| compound | method | remark | bond length averaged over all bonds [Å] |
|---|---|---|---|
| a-Zr-B (35 at.% B, balance Zr, ρ = 2.718 g/cm³) | ML-r2SCAN+rVV10 | a learned potential made the glass | 2.485 |